At the ML-HSE06 level, the (11-2) facet of monoclinic InNb3O9 (P2_1) (from the bulk band edges) shows an ionization potential of 8.7 eV. According to ML-r2SCAN, the (001) facet of monoclinic ordered Cd0.4Mg0.6Te (P2_1) has a specific surface energy of 0.3 J m-2. At the ML-r2SCAN level, Ca6Pd5 (Immm) shows a ΔEf of -0.6 eV atom⁻¹. At the ML-r2SCAN level, orthorhombic SrCaPbZr3O9 (Pnma) shows an effective mass of a hole (m*h) of 2.1 mₑ. According to ML-r²SCAN+rVV10, the 1L-Bi2Se3/Ru(11-20) interface has a rigid work of separation of 5.0 J m-2. According to ML-r2SCAN, hexagonal PrIr2Al3 (P6/mmm) has a bulk resistivity at room temperature of 28 μΩ·cm. At the ML model of a learned potential level, amorphous Ge0.63Al0.37O1.815 shows a ρ of 3.2 g cm⁻³. At the ML-r²SCAN+rVV10 level, tetragonal ordered CdGe0.5Sn0.5P2 (I-4) shows a ΔEf of -0.2 eV atom⁻¹. At the ML-r2SCAN level, CaLa3Bi8Rh12 (P21/m) shows a bulk modulus B0 of 115 GPa. According to ML-r2SCAN, the HfO2–Hf3W interface (remark: a learned potential made the glass) has an unrelaxed work of adhesion of 3.8 J m-2. At the ML-HSE06 + spin-orbit coupling level, the In0.6875Al0.125Ga0.1875P/InAlP (In fraction 0.6875) interface on GaP(001) (remark: this method failed a lab check) shows a conduction band discontinuity ΔEc (positive if higher in In0.6875Al0.3125P) of 0.0 eV. According to ML-r2SCAN, hexagonal MgCuAs (P6_3/mmc) has an average linear thermal expansivity at T = 300 K of 20 10⁻⁶/K. According to ML-r²SCAN+rVV10 with HSE06 band edges, monolayer MoSi2N4 on Cu(100) (remark: this method failed a lab check) has an electron injection barrier of 0.1 eV. According to ML-r²SCAN with HSE06 band edges, the point defect Zn_{Be} in cubic beryllium selenide (BeSe) (F-43m) (remark: further charges may be stable) has a (0/+) CTL above the VBM of 0.0 eV. According to ML-HSE06, the (10-14) surface of NiMoRuCl8 (R-3) (from the bulk band edges) has an ionization potential of 7.1 eV. At the ML-r2SCAN level, orthorhombic Sr2Y6Fe3Co (Cmm2) shows a predicted energy band gap of 0.0 eV. At the ML-r²SCAN with HSE06 band edges level, the point defect Mg_{Cu} in orthorhombic CuBe2AlS4 (Pmn2_1) (at the chemical potential limit most favorable to the defect) (remark: further charges may be stable) shows a defect formation enthalpy with the Fermi energy at midgap of 1.1 eV. According to ML-r²SCAN+rVV10, the 1L-MoS2/Hf(10-10) interface has a rigid work of separation of 3.6 J m-2. At the ML-RPBE level, the (110) facet of cubic Zr3Al2C (P4_132) shows a RPBE adsorption energy of Cl of -2.4 eV. At the ML-r2SCAN level, hexagonal ScTa7O19 (P-6c2) shows an electron effective mass m* of 3 mₑ. At the ML-r2SCAN level, monoclinic RbTlS3 (P2_1/c) shows a predicted energy band gap of 1.7 eV. According to ML-r2SCAN, monoclinic Ag2Au2Zn (C2/m) has a predicted energy band gap of 0.0 eV. At the ML-r2SCAN level, tetragonal Ir2AgZn9 (P4/mmm) shows a plasma frequency ωp of 5.6 eV. At the ML-RPBE level, the (001) facet of tetragonal V3NiAu (I4mm) shows a RPBE adsorption energy of OH of 0.4 eV.